Estimated by a model fitted to DFT

formula  functional  remark  W_sep [J/m²]
Pt3Sn(111) on top of 4H-structured SiC(10−10)  ML-r2SCAN+rVV10  this method failed its lab check  3.42
cubic Si(111) with a hexagonal NiSb(0001) overlayer  ML-r2SCAN+rVV10  this method failed a lab check: work of separation  3.77
tetragonal InGaP2(100) [zincblende (110)] with an orthorhombic Ba3P4(010) overlayer  ML-r2SCAN+rVV10  -  0.98
P42/mnm TaO2(100) on Pmmn Cu3Sn(100)  ML-r2SCAN+rVV10  -  0.81
fcc Au(111) with a hexagonal NbSi2(10-11) overlayer  ML-r2SCAN+rVV10  -  2.74
α-Ti3SiC2(10-12) with a tetragonal TaMoN(001) overlayer  ML-r2SCAN+rVV10  -  2.6
Fm-3m ThN(111) on P63/mmc MoSe2(0001)  ML-r2SCAN+rVV10  this method failed a lab check: work of separation  1.45
I4/mmm SrGa4(101) on Fdd2 Y3Ge5(011)  ML-r2SCAN+rVV10  -  1.58
tetragonal AgYTe2(100) with a fcc Th(111) overlayer  ML-r2SCAN+rVV10  this method failed a lab check: work of separation  1.54
P63/mmc Tm(0001) on Pbcn W2C(101)  ML-r2SCAN+rVV10  -  4.3
Fm-3m ZrB12(110) on F-43m ZnTe(110)  ML-r2SCAN+rVV10  this method failed a lab check: work of separation  1.34
cubic SrHg(100) with a tetragonal Sn(100) overlayer  ML-r2SCAN+rVV10  -  1.54
P63/mmc Tm(10-10) on Fm-3m Pt(100)  ML-r2SCAN+rVV10  -  5.61
cubic K2SiF6(110) with a fluorite-type NiSi2(110) overlayer  ML-r2SCAN+rVV10  this method failed a lab check: work of separation  0.28
cubic CaS(100) with a triclinic HfZrO4(001) [baddeleyite (001)] overlayer  ML-r2SCAN+rVV10  -  0.8
trigonal MgBr2(0001) with a tetragonal NbAs(001) overlayer  ML-r2SCAN+rVV10  this method failed a lab check: work of separation  0.69
R-3m Bi(0001) on R3m InSe(0001)  ML-r2SCAN+rVV10  this method failed a lab check: work of separation  0.26
Ni(111) on top of Ti-terminated TiB2(0001)  ML-r2SCAN+rVV10  this method has passed no lab check, and failed one on pairs that react  5.6
fcc Ni(111) with a fcc Au(110) overlayer  ML-r2SCAN+rVV10  -  2.83
Ca(111) on top of SrMoO3(110)  ML-r2SCAN+rVV10  this method has passed no lab check, and failed one on pairs that react  1.86
Bi(0001) on top of TiO2-terminated BaTiO3(001)  ML-r2SCAN+rVV10  this method failed a lab check: a work of adhesion's change between two substrates  0.48
cubic MgPd(111) with a rhombohedral Ni3C(01-12) overlayer  ML-r2SCAN+rVV10  -  3.14
Mg(0001) on top of Y-terminated YB2(0001)  ML-r2SCAN+rVV10  this method has passed no lab check, and failed one on pairs that react  1.63
tetragonal Ta2B(001) with a CrB-type TaB(010) overlayer  ML-r2SCAN+rVV10  -  5.54
Na(110) on top of NbB(111)  ML-r2SCAN+rVV10  this method has passed no lab check, and failed one on pairs that react  1.32
wurtz-stannite Cu2ZnSiS4(010) with a tetragonal HfO2(101) overlayer  ML-r2SCAN+rVV10  -  0.82
hexagonal MoSe2(0001) with a hexagonal MgTe(10-10) overlayer  ML-r2SCAN+rVV10  -  0.25
CuPd(110) on C(110) (diamond structure)  ML-r2SCAN+rVV10  this method failed its lab check  3.57
rock-salt LiF(100) with a rhombohedral Pt2Te3(0001) overlayer  ML-r2SCAN+rVV10  this method failed a lab check: work of separation  0.2
rutile IrO2(110) with a bcc Cs(100) overlayer  ML-r2SCAN+rVV10  -  1.86
zinc-blende AlSb(111)B with a monoclinic Ga4GeO8(20-1) overlayer  ML-r2SCAN+rVV10  -  0.92
Cu(111) on top of CaO(110)  ML-r2SCAN+rVV10  this method failed a lab check: a work of adhesion's change between two substrates  1.42